Estimates for ideal, clean interfaces

{"formula": "body-centered cubic Mo (110)/cubic YH2 (111) interface", "xc": "ML-estimated r2SCAN+rVV10", "work of separation per unit area [J/m²]": 2.52}
{"formula": "hexagonal Mg (0001)/orthorhombic Y3Ge4 (001) interface", "xc": "ML-estimated r2SCAN+rVV10", "work of separation per unit area [J/m²]": 1.39}
{"formula": "cubic CoSi2 (111)/orthorhombic SrSn (001) interface", "xc": "ML-estimated r2SCAN+rVV10", "work of separation per unit area [J/m²]": 1.6}
{"formula": "Fm-3m NdS(100) on I4/mcm Zr2Si(001)", "xc": "ML-estimated r2SCAN+rVV10", "work of separation per unit area [J/m²]": 1.9}
{"formula": "Pm-3m VRh3(111) on Fm-3m Yb(111)", "xc": "ML-estimated r2SCAN+rVV10", "work of separation per unit area [J/m²]": 3.22}
{"formula": "tetragonal Nb5Se4 (110)/rhombohedral BaNiF6 (10-10) interface", "xc": "ML-estimated r2SCAN+rVV10", "remark": "this method failed a lab check: work of separation", "work of separation per unit area [J/m²]": 1.57}
{"formula": "NaCl-type NaI (100)/rhombohedral SrNiF6 (11-20) interface", "xc": "ML-estimated r2SCAN+rVV10", "work of separation per unit area [J/m²]": 0.73}
{"formula": "hexagonal Ti2InN (10-10)/cubic TiW (110) [bcc (110)] interface", "xc": "ML-estimated r2SCAN+rVV10", "work of separation per unit area [J/m²]": 2.16}
{"formula": "Ni (001) on top of Mo2C (111)", "xc": "ML-estimated r2SCAN+rVV10", "remark": "this method has passed no lab check, and failed one on pairs that react", "interface separation energy [J/m²]": 3.91}
{"formula": "cubic ZnS (110)/monoclinic LaTaO4 (100) interface", "xc": "ML-estimated r2SCAN+rVV10", "work of separation per unit area [J/m²]": 0.87}
{"formula": "cubic CsPbCl3 (110)/orthorhombic perovskite NdRhO3 (001) interface", "xc": "ML-estimated r2SCAN+rVV10", "work of separation per unit area [J/m²]": 1.11}
{"formula": "half-Heusler NbFeSb (110)/cubic PbS (110) interface", "xc": "ML-estimated r2SCAN+rVV10", "work of separation per unit area [J/m²]": 2.11}
{"formula": "hexagonal TaB2 (0001)/cubic NaCl (100) interface", "xc": "ML-estimated r2SCAN+rVV10", "remark": "this method failed a lab check: work of separation", "work of separation per unit area [J/m²]": 0.37}
{"formula": "hexagonal MoP (0001)/cubic LaSn3 (111) interface", "xc": "ML-estimated r2SCAN+rVV10", "work of separation per unit area [J/m²]": 3.29}
{"formula": "tetragonal Cu2ZnGeSe4 (101)/1:2 ordered perovskite Ba3MgNb2O9 (10-12) interface", "xc": "ML-estimated r2SCAN+rVV10", "work of separation per unit area [J/m²]": 0.97}
{"formula": "P63/mmc NbSe2(0001) on P3121 IrGe4(0001)", "xc": "ML-estimated r2SCAN+rVV10", "work of separation per unit area [J/m²]": 1.31}
{"formula": "Pnma YScO3(110) on R-3c GaF3(01-12)", "xc": "ML-estimated r2SCAN+rVV10", "work of separation per unit area [J/m²]": 1.83}
{"formula": "Zn(0001) on B-ended MoB2(0001) (rhombohedral MoB2 structure)", "xc": "ML-estimated r2SCAN+rVV10", "remark": "this method has passed no lab check, and failed one on pairs that react", "interface separation energy [J/m²]": 1.65}
{"formula": "tetragonal Ba3In2O6 (001)/rhombohedral CuRhO2 (10-11) interface", "xc": "ML-estimated r2SCAN+rVV10", "work of separation per unit area [J/m²]": 0.83}
{"formula": "face-centered cubic Al (111)/monoclinic NbSb2 (20-1) interface", "xc": "ML-estimated r2SCAN+rVV10", "work of separation per unit area [J/m²]": 1.36}
{"formula": "hexagonal LaZn5 (11-21)/hexagonal SrPd5 (10-10) interface", "xc": "ML-estimated r2SCAN+rVV10", "work of separation per unit area [J/m²]": 3.75}
{"formula": "chalcopyrite MgGeP2 (101)/tetragonal AgGaSe2 (101) interface", "xc": "ML-estimated r2SCAN+rVV10", "work of separation per unit area [J/m²]": 1.13}
{"formula": "I4/mmm Mn2Au(110) on Pm-3m LaMg(100)", "xc": "ML-estimated r2SCAN+rVV10", "work of separation per unit area [J/m²]": 2.19}
{"formula": "hexagonal close-packed Lu (0001)/cubic SrHg (100) interface", "xc": "ML-estimated r2SCAN+rVV10", "work of separation per unit area [J/m²]": 2.16}